Rough figures, taken from calculations and perturbed at random.

Note on vacancy-assisted diffusion of substitutional Se on As sites in zinc-blende gallium arsenide (q=+2) (remark: The guest and the vacancy have formal charges of one sign, so they may repel, and be kept together only by the definition): energy at the top of the highest solute-atom jump with approximate r²SCAN is about 2.3 eV.
When substitutional Tl on Ge or Si sites at the Si0.5Ge0.5/Ge(001) interface (1.55×10¹⁴ cm⁻²) (remark: the alloy is an ordered stand-in) is treated with approximate HSE, the interface segregation energy E_seg with respect to bulk Ge is 0.00 eV.
The predicted E_b (solute–vacancy, positive = attractive) for vacancy-assisted diffusion of substitutional Ti on Ni sites in fcc nickel, using approximate r²SCAN, is about 0.10 eV.
For a system consisting of the PtSTe/MoSSe vdW heterojunction, the approximate r2SCAN+rVV10 with HSE06 band edges E_c(top layer) - E_c(bottom layer) is 0.0 eV.
Our approximate r²SCAN estimate of the E_m along [0 1 0] for Sn interstitial migration in ordered crystalline IGZO (q=+2) (remark: r2SCAN's barrier changed by -0.48 eV from the smaller supercell to the larger, so it may not be converged in the cell's size; In r2SCAN a form with the displaced host atom further from the guest, or the host further rearranged, lies up to 0.3 eV below the lowest compact form) is about 1.58 eV.
Method: approximate HSE; property: 3D migration barrier; structure: Be interstitial migration in zinc-blende boron nitride (q=+2); value: 1.51 eV.
This section concerns Hf interstitial migration in 4H-silicon carbide (q=0) (remark: The lowest form's or the saddle's largest moves, in the smaller cell and then in HSE06, add up to over 0.8 Å, so HSE06's value is less sure), whose migration energy in the (0 0 1) plane in approximate r²SCAN is 2.25 eV.
Approximate r²SCAN E_b (solute–vacancy, positive = attractive) for vacancy-assisted diffusion of substitutional Ag on Ni sites in fcc nickel: about 0.2 eV.
We report the approximate r²SCAN vacancy formation energy (VFE) for vacancy-assisted diffusion of substitutional vanadium on Pt sites in fcc platinum (remark: In r2SCAN the guest polarises the host, so that the supercell has 14 Bohr magnetons at the lowest form, and 4 at the saddle) as about 0.2 eV.
